Values estimated by a neural network for real and hypothetical materials

With ML-r2SCAN, we obtain for the Sc-Al-In-Au compound Sc$_{3}$Al$_{5}$In$_{2}$Au in P$\bar{1}$, no. 2 a free-carrier plasma frequency of 3.6 eV. Calculations on a PdCu$_{3}$(110)/ZnGa$_{2}$O$_{4}$(100) Schottky contact with ML-r2SCAN+rVV10 with HSE06 band edges (remark: this method failed a lab check) yield a Schottky barrier Φ$_{n}$ of 1.0 eV. Calculations on SiO$_{2}$-Al$_{2}$O$_{3}$ glass (molar ratio 95.3:4.7) with ML-r2SCAN (remark: a learned potential made the glass) yield a static relative permittivity ε$_{r}$ of 4.0. Calculations on ZrAs$_{2}$S$_{7}$ in Pa$\bar{3}$, no. 205 with ML-r2SCAN+U yield a bulk modulus K of 24 GPa. With ML-r2SCAN, we obtain for the Sc-In-Ni-Ru compound Sc$_{6}$In$_{4}$Ni$_{5}$Ru$_{6}$ in P$\bar{6}$2m, no. 189 a free-carrier plasma frequency of 2.6 eV. With ML-r2SCAN+rVV10, we obtain for magnesium platinum oxide (Mg$_{2}$PtO$_{4}$) in Imma, no. 74 a conduction-band effective mass of 0.8 m_e. Calculations on the PdBi$_{2}$/ML ZrS$_{2}$ contact with ML-r2SCAN+rVV10 yield a rigid work of separation of 0.5 J/m². With ML-r2SCAN+rVV10, we obtain for S$_{93}$Zr$_{7}$ glass (remark: a learned potential made the glass) a modulus of elasticity in tension of 12 GPa. Calculations on a crystalline W$_{3}$VN$_{4}$/a-Al$_{2}$O$_{3}$ stack with ML-r2SCAN (remark: a learned potential made the glass) yield an unrelaxed work of adhesion of 1.2 J/m². Calculations on NaMg(HgO$_{5}$)(HgO$_{4}$) in P2$_{1}$/m, no. 11 with ML-r2SCAN+U yield a conduction-band effective mass of 7 m_e. Calculations on NaSbO3/KTaO3 on CaSn0.25Ti0.75O3(001) with an ML model of a dielectric-dependent hybrid+SOC (remark: this method failed a lab check) yield a conduction band offset E$_{c}$(KTaO$_{3}$) − E$_{c}$(NaSbO$_{3}$) of 0.8 eV. Calculations on the (211) surface plane of silver vanadium fluoride (AgVF$_{6}$) in P$\bar{1}$, no. 2 (from the bulk band edges) with ML-HSE06 yield an ionization energy of 9.1 eV. Calculations on Sr$_{5}$(AsS$_{4}$)$_{3}$F in P6$_{3}$/m, no. 176 with ML-r2SCAN yield an ε$_{∞}$ of 4.6. Calculations on silver cadmium gallium sulfide (AgCd$_{2}$GaS$_{4}$) in Pmn2$_{1}$, no. 31 with ML-r2SCANh yield a ΔH$_{f}$ of -0.8 eV per atom. With ML-HSE06 on a learned potential's paths, we obtain for Ba migration by the interstitial mechanism in Rb2BaO2 in P21/c (charge: 2, path: the easiest) a diffusion barrier of 0.5 eV. Calculations on titanium dissolved at low concentration in body-centered cubic rhenium with ML-r2SCAN yield a heat of solution with respect to the pure elemental solute of -1.2 eV. Calculations on francium lithium rhodium fluoride (Fr$_{2}$LiRh$_{3}$F$_{12}$) in R$\bar{3}$m, no. 166 with ML-r2SCAN yield a static dielectric constant ε$_{0}$ of 7. Calculations on gallium iron ruthenium oxide (Ga$_{7}$Fe$_{7}$Ru$_{2}$O$_{24}$) in P$\bar{1}$, no. 2 with ML-r2SCAN+U, with HSE06's ε∞ yield a static dielectric constant ε$_{0}$ of 15. With ML-r2SCAN, we obtain for amorphous Pt92Al8 oxide (remark: a learned potential made the glass) a static relative permittivity ε$_{r}$ of 13. Calculations on Se$_{86}$Ge$_{14}$ glass with ML-HSE06 (remark: a learned potential made the glass) yield an estimated E$_{g}$ excluding tail states of 2.3 eV. With ML-r2SCAN, we obtain for amorphous SiO2/HfO2 with an oxide layer of 50% Ac and 50% Mo (remark: a learned potential made the glass; this method failed a lab check; the HfO2 is largely crystalline) a V$_{th}$ shift of -0.46 V. With an ML model of a dielectric-dependent hybrid+SOC, we obtain for LaGa0.75Sc0.25O3/Sr0.5Pb0.5ZrO3 on SrTiO3(001) (remark: this method failed a lab check) a conduction band offset E$_{c}$(Sr$_{0.5}$Pb$_{0.5}$ZrO$_{3}$) − E$_{c}$(LaGa$_{0.75}$Sc$_{0.25}$O$_{3}$) of -1.5 eV. With ML-RPBE, we obtain for the (010) surface plane of Zr-Ga-Ru-Pt compound Zr$_{6}$Ga$_{9}$RuPt$_{2}$ in Fmm2, no. 42 an energy of oxygen adsorption with the revised Perdew–Burke–Ernzerhof (RPBE) functional of -1.5 eV. Calculations on Te$_{55}$Ge$_{32}$Se$_{13}$ glass with ML-r2SCAN (remark: a learned potential made the glass) yield a static relative permittivity ε$_{r}$ of 23. Calculations on the Pd(111)/ML GeSe contact with ML-r2SCAN+rVV10 with HSE06 band edges (remark: this method failed a lab check) yield a Schottky barrier Φ$_{n}$ of 0.9 eV. With ML-r2SCAN+rVV10 with HSE06 band edges, we obtain for monolayer ZrS3 on VTe2 (remark: this method failed a lab check) a Schottky barrier Φ$_{n}$ of 0.3 eV. With ML-HSE06, we obtain for vanadium technetium selenide (VTcSe$_{4}$) in Cm, no. 8 an estimated band gap E$_{g}$ of 0.6 eV. With ML-r2SCAN+rVV10, we obtain for GeO$_{2}$–SiO$_{2}$–Bi$_{2}$O$_{3}$ glass (53.4 mol% GeO$_{2}$, 33 mol% SiO$_{2}$, 13.6 mol% Bi$_{2}$O$_{3}$) (remark: a learned potential made the glass) a modulus of elasticity in tension of 50 GPa. With ML-r2SCAN+rVV10, we obtain for a MoP(0001)/GaAs(110) stack (remark: this method failed a lab check) a work per unit area to separate the interface into two free surfaces of 3.0 J/m². Calculations on BSb3CO4 in P4/ncc with ML-r2SCAN yield a hole eff. mass of 0.8 m_e. Calculations on the Au(001)–WC-terminated W$_{2}$C(110) interface with ML-r2SCAN+rVV10 (remark: this method failed a lab check) yield a reversible work per unit area to separate the interface into two free surfaces of 3.0 J/m². With ML-r2SCAN, we obtain for sodium magnesium molybdenum nitride (Na$_{3}$Mg$_{2}$MoN$_{3}$) in P3m1, no. 156 an average linear thermal expansion coefficient at 300 K of 18 ×10⁻⁶ K⁻¹.